Rough figures, taken from calculations and perturbed at random

According to approximate HSE06, the Lu-Sr pair (Lu_Hf–Sr_Hf) in monoclinic HfO2 in P21/c, monoclinic (remark: the host may rearrange around Lu_Hf–Sr_Hf(0); the host may rearrange around Sr_Hf(+1)) has an association energy for (Lu_Hf–Sr_Hf)^× formed from Lu_Hf′ + Sr_Hf^• (isolated defects minus complex) of 0.66 eV.